According to ML-r²SCAN+rVV10, C<sub>5</sub>H<sub>10</sub>ClBrO [P2<sub>1</sub>2<sub>1</sub>2<sub>1</sub>, No. 19] has a m<sub>h</sub> of 11.6 m0. According to ML-r²SCAN+rVV10, Y<sub>2</sub>SbO<sub>5</sub> [C2, No. 5] has a m<sub>h</sub> of 4.4 m0. At the ML-r²SCAN+rVV10 level, Li<sub>6</sub>H<sub>12</sub>SrO<sub>12</sub>Se<sub>2</sub> [P-1, No. 2] shows a m<sub>h</sub> of 13.6 m0. At the ML-r²SCAN+rVV10 level, C<sub>8</sub>H<sub>8</sub>K<sub>2</sub>O<sub>8</sub>Zn [C2/c, No. 15] shows a m<sub>h</sub> of 16.6 m0. At the ML-r²SCAN+rVV10 level, Sr3Sn3Se2S9 [P-1] shows a m<sub>h</sub> of 2.04 m0. According to ML-r2SCAN, Fr<sub>2</sub>HgTe<sub>2</sub> [C2/m, No. 12] has a m<sub>h</sub> of 1.44 m0. At the ML-r²SCAN+rVV10 level, Re<sub>3</sub>InHfTe<sub>4</sub> [P-43m, No. 215] shows a m<sub>h</sub> of 1.27 m0. According to ML-r2SCAN, Y<sub>4</sub>N<sub>2</sub>S<sub>3</sub> [Pnnm, No. 58] has a m<sub>h</sub> of 1.01 m0. At the ML-r2SCAN level, La<sub>2</sub>Be<sub>9</sub>Zn<sub>4</sub>SnS<sub>17</sub> [Cmc2<sub>1</sub>, No. 36] shows a m<sub>h</sub> of 1.43 m0. According to ML-r²SCAN+rVV10, C<sub>8</sub>H<sub>18</sub>O<sub>12</sub>U [P-1, No. 2] has a m<sub>h</sub> of 17.4 m0. According to ML-r²SCAN+rVV10, Si<sub>4</sub>SnBi<sub>2</sub>Se<sub>13</sub> [P2<sub>1</sub>/c, No. 14] has a m<sub>h</sub> of 2.23 m0. According to ML-r²SCAN+rVV10, Cs<sub>2</sub>ClF [P4/nmm, No. 129] has a m<sub>h</sub> of 4.6 m0. According to ML-r2SCAN, Gd3PuO4Cl4 [Pmm2] has a m<sub>h</sub> of 32.3 m0. According to ML-r²SCAN+rVV10, C6H7BrN2O3Pb [P21/c] has a m<sub>h</sub> of 2.90 m0. According to ML-r²SCAN+rVV10, K3RbCa2Cd4S8 [C2/c] has a m<sub>h</sub> of 1.68 m0. According to ML-r²SCAN+rVV10, Li2PuI6 [R-3] has a m<sub>h</sub> of 1.99 m0.